These calculated values have been blurred a little, so none is exact

Crystal; Space group; System; Theory; Remark; Result
monoclinic zirconia; P2_1/c, #14; gallium–strontium complex (GaZr–SrZr); approximate DFT-HSE06; "the host may rearrange around Ga_Zr–Sr_Zr(-1); the host may rearrange around Sr_Zr(0)"; E_bind for (Ga(Zr)-Sr(Zr)) (q = -1) formed from Ga(Zr) (q = -1) + Sr(Zr) (q = 0) (energy released on pairing) 1.61 eV
InGaZnO4; P2/m; Mg on Zn's site next to a vacancy of O, an ordered alloy; approximate DFT-HSE06; -; E_bind for (Mg(Zn)-v(O)) (q = 0) formed from Mg(Zn) (q = 0) + v(O) (q = 0) (energy released on pairing) -0.05 eV